Machine-learning estimates, not calculations

ML-predicted r2SCAN+rVV10 predicts that Sn (100) (I41/amd) on a ZrSi2 (021) (Cmcm) substrate has a work of separation of 1.4 J/m².
ML-predicted r2SCAN+rVV10 gives Pna21 ZnCl2(110) on P63/mmc BaAgSb(10-12) a work of separation of 0.9 J/m².
ML-predicted r2SCAN+rVV10 gives Zr5Si3 (0001) (P63/mcm) on a Ti (0001) (P63/mmc) substrate a work of separation of 4.1 J/m².
ML-predicted r2SCAN+rVV10 gives Fm-3m LaTe(100) on Fm-3m PaAs(100) a work of separation of 1.1 J/m².
ML-predicted r2SCAN+rVV10 gives Ni2Ge (001) (Pnma) on a MoO2 (100) (P21/c) substrate a work of separation of 1.9 J/m².
ML-predicted r2SCAN+rVV10 predicts that CuMnAs (001) (P4/nmm) on a Cu2ZnSnS4 (100) (I-4) substrate (remark: this method failed a lab check: work of separation) has a work of separation of 1.9 J/m².
ML-predicted r2SCAN+rVV10 gives YF3 (010) (Pnma) on a ZnGeP2 (110) (I-42d) substrate a work of separation of 0.3 J/m².
ML-predicted r2SCAN+rVV10 gives Pt2Te3 (0001) (R-3m) on an IrSi (011) (Pnma) substrate a work of separation of 1 J/m².